Rough figures, taken from calculations and perturbed at random

{"formula": "wurtzite GaN", "sg": "P6_3mc", "case": "V_Ga–V_N complex", "xc": "approximate DFT-HSE06", "binding energy (positive if they attract) (v_Ga(0) + v_N(+1) → v_Ga–v_N(+1)) [eV]": 1.83}
{"formula": "4H-SiC", "sg": "P6_3mc", "case": "P_Si–H_i complex", "xc": "approximate DFT-HSE06", "binding energy (positive if they attract) (Fermi level at mid-gap) [eV]": -0.23}